{"compound": "Ga2Si4O11", "space_group": "I213, No. 199", "method": "ML-r²SCAN+rVV10", "hole effective mass [m_0]": 12.5}
{"compound": "LaAs3O9", "space_group": "Cmcm, No. 63", "method": "ML-r²SCAN", "hole effective mass [m_0]": 1.98}